Properties predicted by machine learning for known or invented materials (not calculations)

ML-DFT (r2SCAN) run on CaPdGaSi2 in I-4m2 finished: unscreened Drude plasma frequency ħω_p = 4.63 eV
ML-DFT (r2SCAN) run on Ba6HfNb4O18 in R-3m, no. 166 finished: total integrated IR intensity = 38124 km/mol
ML-r²SCAN+rVV10 run on Ba6SiGe2Se12 in P2_12_12_1, no. 19 finished: elastic constant C12 = 20 GPa
ML-r²SCAN+rVV10 and r²SCAN run on BaSi2As2 in P4_2mc, no. 105 finished: longitudinal d_max = 0.2 pC/N
ML-DFT (r2SCAN) run on La2GeAu6 in P6/mmm, no. 191 finished: lowest plasmon energy = 11.2 eV
ML-r²SCAN and PBEsol+U run on Tm2Fe3Cu12Sn6S24 in C2, no. 5 finished: optical birefringence = 0.083
ML-DFT (r2SCAN) run on Ba2Y2O5 in C2/m, at 300 K finished: κ_L at 100 nm grain size = 3.18 W/m-K
ML-r²SCAN+rVV10 run on Er2GeBr2 in R-3m finished: atomisation energy per atom including spin-orbit effects = 4.76 eV atom⁻¹